Estimated by a model fitted to DFT

Q: What does estimated r2SCAN+rVV10 give for a film of zinc (0001) on Sc-terminated scandium diboride (11−21) (aluminium diboride type) (remark: this method has passed no lab check, and failed one on pairs that react)?
A: The separation work is 1.88 J m-2.

Task: estimate the estimated r2SCAN+rVV10 result for a Co2FeAl (110)/Mo3Al2C (110) junction.
Answer: ideal work of separation (W_sep) 3.8 J m-2

Task: estimate the estimated r2SCAN+rVV10 result for a copper niobium sulfide (110)/TmNiSb (110) junction.
Answer: ideal work of separation (W_sep) 1.43 J m-2

Q: What does estimated r2SCAN+rVV10 give for a PtAl (110)/boron arsenide (110) junction (remark: this method failed a lab check: work of separation)?
A: The ideal work of separation (W_sep) is 2.44 J m-2.

Task: estimate the estimated r2SCAN+rVV10 result for a titanium digermanide (111)/rubidium chloride (110) junction (remark: this method failed a lab check: work of separation).
Answer: ideal work of separation (W_sep) 0.26 J m-2

Q: What does estimated r2SCAN+rVV10 give for a Ru4Si3 (001)/titanium monosilicide (210) junction?
A: The ideal work of separation (W_sep) is 3.16 J m-2.

Q: What does estimated r2SCAN+rVV10 give for I4/mmm K2MgH4(001) on F-43m AlSb(100)?
A: The ideal work of separation (W_sep) is 0.58 J m-2.

Task: estimate the estimated r2SCAN+rVV10 result for Cmc21 BaZnF4(010) on Ima2 Ba2In2O5(100).
Answer: ideal work of separation (W_sep) 1.05 J m-2

Q: What does estimated r2SCAN+rVV10 give for a diplatinum silicide (101)/titanium disilicide (021) (Cmcm) junction?
A: The ideal work of separation (W_sep) is 2.79 J m-2.

Q: What does estimated r2SCAN+rVV10 give for an yttrium monosilicide (010)/barium zinc fluoride (010) junction (remark: this method failed a lab check: work of separation)?
A: The ideal work of separation (W_sep) is 1.03 J m-2.

Task: estimate the estimated r2SCAN+rVV10 result for a film of potassium (110) on TiSi-terminated pentatitanium trisilicide (0001) (Mn5Si3 type) (remark: this method has passed no lab check, and failed one on pairs that react).
Answer: separation work 0.97 J m-2

Q: What does estimated r2SCAN+rVV10 give for Fm-3m HoAs(100) on Fm-3m ErSb(100)?
A: The ideal work of separation (W_sep) is 0.88 J m-2.

Q: What does estimated r2SCAN+rVV10 give for a PtCoO2 (01-12)/tantalum trisulfide (10-2) junction?
A: The ideal work of separation (W_sep) is 0.72 J m-2.

Q: What does estimated r2SCAN+rVV10 give for a BaPd (010)/gallium phosphide (110) junction (remark: this method failed a lab check: work of separation)?
A: The ideal work of separation (W_sep) is 0.93 J m-2.

Q: What does estimated r2SCAN+rVV10 give for P-31m Ta2N(10-10) on Fd-3m C(100) (remark: this method failed a lab check: work of separation)?
A: The ideal work of separation (W_sep) is 4.11 J m-2.

Task: estimate the estimated r2SCAN+rVV10 result for a molybdenum (110)/FeAl6 (100) junction.
Answer: ideal work of separation (W_sep) 4.09 J m-2